Estimated by a model fitted to DFT

baddeleyite-type hafnium oxide, defect pair of P replacing Hf and W replacing Hf (P_Hf–W_Hf) | surrogate HSE06 (remark: shallow levels aren't counted) | (3-/4-) defect level above the top of the valence band: 5.45 eV
ordered Hf0.5Zr0.5O2 [Pc], defect pair of Li replacing Zr and a vacancy on the Zr sublattice (Li_Zr–V_Zr), an ordered alloy | ML-HSE06 (remark: shallow levels aren't counted) | (2-/3-) defect level above the top of the valence band: 1.93 eV
4H-silicon carbide, defect pair of Au replacing C and Cu replacing C (Au_C–Cu_C) | ML-predicted HSE06 (remark: shallow levels aren't counted) | (-/2-) defect level above the top of the valence band: 1.92 eV
wurtzite aluminum nitride, defect pair of Ca replacing Al and Mn replacing Al (Ca_Al–Mn_Al) | ML-estimated HSE06 (remark: shallow levels aren't counted) | (2+/+) defect level above the top of the valence band: 0.1 eV
sapphire (alumina), defect pair of a vacancy on the O sublattice and Cu at an interstitial site (V_O–Cu_i) | estimated HSE06 (remark: shallow levels aren't counted) | (3+/2+) defect level above the top of the valence band: 2.77 eV
alpha-quartz SiO2 [P3221], Zr on Si's site next to interstitial Cr | ML-estimated HSE06 (remark: shallow levels aren't counted) | (0/-) defect level above the top of the valence band: 6.92 eV